hexagonal YCu$_{5}$(10$\bar{1}$0) deposited on orthorhombic Ba$_{2}$PdF$_{6}$(111) / ML-r²SCAN+rVV10 with HSE06 band edges (remark: this method failed a lab check) / barrier height Φ$_{Bn}$: 1.04 eV
Si$_{5}$As$_{7}$IrW (space group P$\bar{1}$, No. 2), temperature: 300 / ML-DFT (r2SCAN) / r2SCAN-BTE orientationally averaged lattice thermal conductivity at 300 K in the isotopically pure limit: 23.4 W m⁻¹ K⁻¹